Surrogate-model predictions for materials that may not exist (not first-principles results).

ML-DFT (r2SCAN) gives monoclinic Sr2Ge5As4N4 (C2/c) a CBM effective mass of 0.28 m₀.